Surrogate-model predictions

A nearest-neighbor pair of Mg replacing a B atom and C substituting for N in BN (F-43m) was studied in ML-predicted HSE06, where its binding energy (positive if they attract) (C_N(+1) + Mg_B(+1) + h⁺ → C_N–Mg_B(+3)) equals 1.68 eV.
A single Si atom replacing O and one Re atom in place of a host Ga atom on neighbouring sites in β-Ga2O3 was studied in ML-HSE06, where its stabilization energy of the pair in Re_Ga(+3) + Si_O(+4) → Re_Ga–Si_O(+7) equals -2.65 eV.
Within ML-predicted HSE06, the F_i-O_i complex in monoclinic ZrO2 is found to have a fixed-charge binding energy for F_i(-1) + O_i(0) → F_i–O_i(-1) of 0.32 eV.
Within ML-HSE06, a complex of a boron atom occupying a magnesium site and calcium substituting for magnesium in rock-salt MgO is found to have a charge-conserving binding energy for B_Mg(0) + Ca_Mg(0) → B_Mg–Ca_Mg(0) of 0.32 eV.
A complex of Sc on the Ga site and Te on the N site in wurtzite GaN was studied in estimated HSE06, where its binding energy (positive if they attract) (Sc_Ga(0) + Te_N(+2) → Sc_Ga–Te_N(+2)) equals 0.23 eV.
A nearest-neighbor pair of Sn in place of one Hf atom and a Re_Hf substitution in ferroelectric orthorhombic HfO2 was studied in ML-predicted HSE06, where its binding energy (positive if they attract) (Re_Hf(+1) + Sn_Hf(0) → Re_Hf–Sn_Hf(+1)) equals 0.1 eV.
A Zr_Si substitution paired with a manganese atom at an interstitial site in β-Si3N4 was studied in ML-estimated HSE06, where its binding energy (positive if they attract) (Fermi level at the valence band's top) equals 0.41 eV.
The Mg_Si-Fe_i pair in 4H-SiC (P63mc) was studied in surrogate HSE06, where its E_B (neutral) equals 3.5 eV.
Within ML-predicted HSE06, As on Ca's site next to Ge on Ca's site in fluorite CaF2 is found to have a binding energy (positive if they attract) (As_Ca(-1) + Ge_Ca(-2) → As_Ca–Ge_Ca(-3)) of 1.5 eV.
A nearest-neighbor pair of a Mn_i interstitial and Sr replacing a Ge atom in rutile GeO2 was studied in surrogate HSE06, where its binding energy at E_F = mid-gap equals 2.3 eV.
Within ML-HSE06, interstitial H next to interstitial N in wurtzite AlN is found to have a binding energy for all-neutral constituents of 3.86 eV.
Within surrogate HSE06, interstitial Co next to interstitial Co in alpha-SnO (P4/nmm) is found to have a complex binding energy with E_F at the conduction band's bottom of -0.02 eV.
Within ML-estimated HSE06, Se on S's site next to Y on W's site in bulk 2H-WS2 is found to have a neutral-state association energy of 0.12 eV.
Within ML-HSE06, the Cl_i-F_i complex in Si-I is found to have a binding energy for Cl_i(+1) + F_i(+1) → Cl_i–F_i(+2) of 0.17 eV.
The 1NN complex of the O interstitial with one Te atom in place of a host O atom in α-quartz SiO2 was studied in ML-predicted HSE06, where its charge-conserving binding energy for Te_O(0) + O_i(-2) → Te_O–O_i(-2) equals 1.28 eV.
Within ML-HSE06, the Se vacancy beside Ca at a Zn site in cubic ZnSe is found to have a complex binding energy, Ca_Zn(0) + v_Se(+2) → Ca_Zn–v_Se(+2) of 0.37 eV.